Sn₂GeI₆ (Fdd2)
functional: ML-r2SCAN+rVV10
estimated energy gap: 1.9 eV